{"compound": "junction between GaP and InGaAs (In content 50%) (substrate: GaP(001))", "method": "ML-HSE06 + spin-orbit coupling", "remark": "this method failed a lab check", "electron barrier from the first layer into the second [eV]": -0.54}
{"compound": "ReSrSe3", "space_group": "Cmcm", "method": "ML-r2SCAN", "static dielectric constant": 20.7}
{"compound": "Ba3Ce2O5Cl2", "space_group": "I4/mmm", "method": "ML-r2SCAN+U", "mean electron effective mass [m_e]": 0.72}
{"compound": "Pa (110) [I4/mmm]/SrCO3 (001) [Pnma]", "method": "ML-r2SCAN+rVV10", "remark": "this method failed a lab check", "work of separation [J/m²]": 0.59}
{"compound": "In3AgIr4", "space_group": "P4/mmm", "method": "ML-r2SCAN", "plasma frequency [eV]": 5.38}
{"compound": "Be21Mg2LiC8N5", "space_group": "P-3m1", "system": "(0001)-oriented surface", "method": "ML-r2SCAN", "ionization energy [eV]": 2.58}
{"compound": "a-TiLaGeOx (Ti:La:Ge = 67:22:11)", "method": "ML-r2SCAN+rVV10", "remark": "a learned potential made the glass", "formation energy [eV/atom]": -3.27}
{"compound": "a-GaSiCaOx (Ga:Si:Ca = 58:28:14)", "method": "ML-r2SCAN+rVV10", "remark": "a learned potential made the glass", "Young's modulus [GPa]": 84}